These calculated values have been blurred a little, so none is exact

formula, case, method, remark, result
bixbyite In2O3, Zr at a site normally held by In immediately neighbouring the O interstitial, approximate HSE06, -, binding energy of the complex formed via Zr_In(+1) + O_i(-2) → Zr_In–O_i(-1) 1.35 eV
monoclinic Ga2O3, substitutional N on the O site directly beside In occupying one Ga site, approximate HSE06, In_Ga–N_O(+5) can rearrange into a lower defect; the host may rearrange around In_Ga–N_O(+5); In_Ga–N_O(+5) may not be converged, binding energy for E_F pinned at the host's own trapped hole's level -1.38 eV
wurtzite GaN, complex of the Ca_Ga substitutional defect and the Fe-on-Ga substitution at nearest-neighbour separation, approximate HSE06, -, equilibrium binding energy at mid-gap 0.12 eV
4H-SiC, substitutional F on the C site and substitutional C on the Si site on neighbouring sites, approximate HSE06, -, "energy lowering upon pairing, C_Si(0) + F_C(+3) → C_Si–F_C(+3) 2.11 eV"